Please note that all values here are machine-learned estimates of the indicated method's results, not actual calculations or measurements. Some random noise has been added.

For K(110) bonded to Si-ended La2SiO5(010) (X1 oxyorthosilicate structure) with 11.3 atoms of Cl per square nanometre in between (remark: this method failed a lab check: a work of adhesion's change between two substrates), the separation energy per unit area (after relaxation, impurity kept on the side that minimizes the energy) expected from surrogate r2SCAN+rVV10 is about 0.6 J/m².
Surrogate HSE06 | a single Cr interstitial bound to the dopant-decorated vacancy Be2V in Si | capture energy (drop in energy on adding one neutral interstitial to the neutral cluster) | about 2.0 eV
For an extra Ru atom between lattice sites next to an interstitial B atom in Si, the association energy (energy released on pairing, with all species neutral) at the surrogate HSE06 level of theory is about 1.97 eV.
For a vacant O site immediately neighbouring the Bi_O substitutional defect in HfZrO4, the surrogate HSE06 binding energy (cost of moving the two defects far apart, all species neutral) is 3.7 eV.
The table lists the surrogate HSE06 pair dissociation energy (energy needed to split the neutral pair into isolated neutral defects) for Si (Fd-3m) containing Mo at an interstitial site and a substitutional Bi atom as nearest neighbours as about 0.1 eV.
In the surrogate HSE06 description of the first-neighbour pair formed by the Li_i defect and an extra H atom between lattice sites in SnO (P4/nmm) (remark: all defects neutral), the pairwise binding energy is 0.77 eV.
Next is Fe on a host lattice site with an extra Ta atom between lattice sites as its nearest neighbour in Si (Fd-3m), where surrogate HSE06 puts the pair binding energy (energy of the isolated neutral defects minus that of the neutral pair) at 2.2 eV.
With exchange and correlation described by surrogate r2SCAN, the dopant segregation energy (best interface site relative to the semiconductor interior, negative if the interface is preferred) for interstitial Ru at the interface that Si(110) forms with Lu (hcp) (remark: an idealized interface) is -3.5 eV.
Question: For a defect pair in SrTiO3 (I4/mcm) with one Pt atom in an interstitial position next to the Zn_i defect (remark: all defects neutral), what is the pair binding energy in surrogate HSE06? Answer: about 1.1 eV.
Result for the Br-on-S substitution and the Li-on-Mo substitution on neighbouring sites in monolayer MoS2, surrogate HSE06 level, binding energy (drop in energy from two distant neutral defects to one neutral pair): 2.4 eV.
For the neutral-pair binding energy for the nearest-neighbour configuration of a single vanadium interstitial and Ta on the Ge sublattice in germanium, the surrogate HSE06 value is 1.9 eV.
With exchange and correlation described by surrogate r2SCAN, the relaxed work of separation for a film of Cu(111) on pseudobrookite-type Ta3N5(011) with 6.2e14 O atoms per square centimetre at the interface (remark: not checked against measurements) is 1.7 J/m².
The surrogate HSE06 data give the defect-defect binding energy for a complex of C at an interstitial site and Re at a site normally held by Sr at nearest-neighbour separation in SrTiO3 (remark: all defects neutral) as 5.78 eV.
The complex binding energy (sum of the two neutral formation energies minus that of the neutral pair) for a defect pair in ZnO with a single Se atom replacing O next to substitutional C on the O site, according to surrogate HSE06, is 0.4 eV.
Surrogate r2SCAN predicts the work of separation after relaxation for the Pb(111)/B-ended TaB2(0001) (aluminium diboride structure) stack with 8.1e14 H atoms per square centimetre between the layers (remark: not checked against measurements) to be 0.27 J/m².
The surrogate HSE06 defect-defect binding energy for H at an interstitial site next to the W-on-Ga substitution in zinc-blende GaSb (remark: all defects neutral) is about 1.5 eV.
In surrogate r2SCAN, the work of separation after relaxation associated with Ru-ended caesium chloride-type RuSi(111) covered first with a sheet density of 4.9e14 S atoms per cm² and then with CuAu(101) (remark: not checked against measurements) is 0.95 J/m2.
According to surrogate r2SCAN, the interface segregation energy (lowest-energy interface site minus semiconductor bulk site) for the Nb_i defect where PdH (relaxed from COD 1539199) meets Si(111) (remark: an idealized interface) equals about -1.7 eV.
